Output of a DFT surrogate for known or invented materials (not calculations).

When CsCl-type NdZn(110) on cubic Y$_2$O$_3$(110) is calculated with ML-r²SCAN+rVV10 with HSE06 band edges (remark: this method failed a lab check; 4f levels left out), the electron injection barrier is 1.0 eV. When cubic VH$_2$(111) on trigonal Cs$_2$PtC$_2$(10$\bar{1}$0) is calculated with ML-r²SCAN+rVV10 with HSE06 band edges (remark: this method failed a lab check), the electron injection barrier is 1.6 eV. We ran ML-r²SCAN+rVV10 with HSE06 band edges on P42/mnm MoO2(100) on Fm-3m SrS(100) (remark: this method failed a lab check) and found that its electron injection barrier is 2.9 eV. We ran ML-r²SCAN+rVV10 with HSE06 band edges on orthorhombic IrSi(011) on orthorhombic GeS(100) (remark: this method failed a lab check) and found that its electron injection barrier is 0.9 eV. When Pnma Co2Si(100) on P212121 BaSiO3(001) is calculated with ML-r²SCAN+rVV10 with HSE06 band edges (remark: this method failed a lab check), the electron injection barrier is 2.0 eV. When hexagonal SrAg$_5$(0001) on trigonal SiO$_2$(01$\bar{1}$1) is calculated with ML-r²SCAN+rVV10 with HSE06 band edges (remark: this method failed a lab check), the electron injection barrier is 3.2 eV. We ran ML-r²SCAN+rVV10 with HSE06 band edges on C2/m CuAl(001) on P-1 In4Sn3O12(001) (remark: this method failed a lab check) and found that its electron injection barrier is -0.6 eV. We ran ML-r²SCAN+rVV10 with HSE06 band edges on fcc Pt(111) on monoclinic TaON(100) (remark: this method failed a lab check) and found that its electron injection barrier is 0.8 eV. We ran ML-r²SCAN+rVV10 with HSE06 band edges on tetragonal MoSi$_2$(110) on cubic BeS(110) (remark: this method failed a lab check) and found that its electron injection barrier is 1.6 eV. We ran ML-r²SCAN+rVV10 with HSE06 band edges on Pa-3 PdAs2(100) on Pnnm FeAs2(010), fit 4 (remark: this method failed a lab check) and found that its electron injection barrier is 0.4 eV. We ran ML-r²SCAN+rVV10 with HSE06 band edges on monoclinic TaSb$_2$(001) on monoclinic HgCdO$_2$(11$\bar{1}$) (remark: this method failed a lab check) and found that its electron injection barrier is -0.1 eV. When tetragonal TiAlN$_2$(001) [rock salt (100)] on orthorhombic GeS(001) is calculated with ML-r²SCAN+rVV10 with HSE06 band edges (remark: this method failed a lab check), the electron injection barrier is 0.6 eV. We ran ML-r²SCAN+rVV10 with HSE06 band edges on hexagonal NbSe$_2$(0001) on trigonal La$_2$O$_3$(0001) (remark: this method failed a lab check) and found that its electron injection barrier is 4.3 eV. We ran ML-r²SCAN+rVV10 with HSE06 band edges on rock-salt InTe(100) on cubic MgF$_2$(110) (remark: this method failed a lab check) and found that its electron injection barrier is 4.0 eV. When cubic LaPt$_2$(100) on orthorhombic AlInN$_2$(010) [wurtzite (10-10)] is calculated with ML-r²SCAN+rVV10 with HSE06 band edges (remark: this method failed a lab check), the electron injection barrier is 0.9 eV. When Fm-3m Pt(111) on P63/mmc TlInS2(0001) is calculated with ML-r²SCAN+rVV10 with HSE06 band edges (remark: this method failed a lab check), the electron injection barrier is 0.3 eV.